| compound | space group | method | result |
|---|---|---|---|
| orthorhombic Zr2Nb5Ru | Pbam, #55 | ML-r²SCAN | Drude plasma energy ħΩ_p 5.1 eV |
| orthorhombic TaZrMg | Imma, #74 | ML-r2SCAN, from the Fermi surface | direction-averaged plasma frequency 3.5 eV |
| tetragonal Ag2ZnMnS4 | I-42m, #121 | ML-r²SCAN | Drude plasma energy ħΩ_p 2.0 eV |
| monoclinic HoHf2Mg2Cu4Pd10 | Cm, #8 | ML-r²SCAN | Drude plasma energy ħΩ_p 3.9 eV |
| orthorhombic Mg3ZrNi12P8 | Pmma, #51 | ML-r²SCAN | Drude plasma energy ħΩ_p 2.4 eV |
| orthorhombic Ti6Mo5Rh | Immm, #71 | ML-r²SCAN | Drude plasma energy ħΩ_p 5.7 eV |
| monoclinic Na2Nd3Pu4 | C2/m, #12 | ML-r²SCAN | Drude plasma energy ħΩ_p 1.3 eV |
| YMg2As2 | I41/a | ML-r²SCAN | Drude plasma energy ħΩ_p 2.8 eV |